1. Cs2B12I12 (R-3): ML-r2SCAN+rVV10 mean electron mass 0.91 electron masses
2. Ti5V6O22 (Imm2): ML-r2SCAN+U mean electron mass 4.8 electron masses